Estimated by a model fitted to DFT

Calculations on a Cl interstitial paired with substitutional C on the O site in alpha-SnO (space group P4/nmm) with estimated HSE06 (remark: shallow levels aren't counted) yield a trap level E_t − E_v (+3/+1) of 0.18 eV. Calculations on Ag on Si's site next to interstitial Mn in diamond cubic Si (space group Fd-3m) with surrogate HSE06 (remark: shallow levels aren't counted) yield a trap level E_t − E_v (+2/+1) of 0.09 eV. Calculations on a vacancy of O next to interstitial C in tetragonal SrTiO3 (space group I4/mcm) with ML-estimated HSE06 (remark: shallow levels aren't counted) yield a trap level E_t − E_v (+2/+1) of 2.95 eV. With estimated HSE06, we obtain for a Fe interstitial paired with a vacant N site in h-BN (remark: shallow levels aren't counted) a trap level E_t − E_v (0/-1) of 4.53 eV.